Task: estimate the ML-DFT-r2SCAN result for Cr2FeF9 (C2/m).
Answer: mean electron effective mass 9 m_e

Task: estimate the ML-r2SCAN+rVV10 result for BH3OF4 (No. 2).
Answer: mean electron effective mass 0.6 m_e

Q: What does ML-DFT-r2SCAN give for SnHfS4 (No. 82)?
A: The mean electron effective mass is 0.8 m_e.

Q: What does ML-r2SCAN+rVV10 give for GeGaAlTe3Se (No. 1)?
A: The mean electron effective mass is 0.4 m_e.

Task: estimate the ML-r2SCAN+rVV10 result for Rb3NiO2 (No. 58).
Answer: mean electron effective mass 8 m_e

Q: What does ML-r2SCAN+rVV10 give for C10H18CoN2O8 (No. 14)?
A: The mean electron effective mass is 16 m_e.

Q: What does ML-r2SCAN+rVV10 give for Li3ZrCl7 (No. 8)?
A: The mean electron effective mass is 5 m_e.

Task: estimate the ML-DFT-r2SCAN result for Li4Mg3Sc3BiTe5O26 (No. 160).
Answer: mean electron effective mass 0.7 m_e

Task: estimate the ML-DFT-r2SCAN result for NaTl(SH)2 (I4/m).
Answer: mean electron effective mass 0.4 m_e

Q: What does ML-r2SCAN+rVV10 give for Cs2HgCl4 (No. 139)?
A: The mean electron effective mass is 0.5 m_e.

Q: What does ML-DFT-r2SCAN give for Cs2Li14Pb3O14 (No. 71)?
A: The mean electron effective mass is 0.6 m_e.

Task: estimate the ML-r2SCAN+rVV10 result for K6MgCl8 (No. 225).
Answer: mean electron effective mass 0.5 m_e

Q: What does ML-DFT-r2SCAN give for ordered ZnTe0.875S0.125 (No. 216)?
A: The mean electron effective mass is 0.13 m_e.

Task: estimate the ML-r2SCAN+rVV10 result for Ag2P6H10N3ClO5 (No. 15).
Answer: mean electron effective mass 1.6 m_e

Task: estimate the ML-DFT-r2SCAN result for Mg2ScPaN4 (No. 10).
Answer: mean electron effective mass 1.0 m_e

Q: What does ML-DFT-r2SCAN give for Bi2Ti3O9 (I23)?
A: The mean electron effective mass is 1.7 m_e.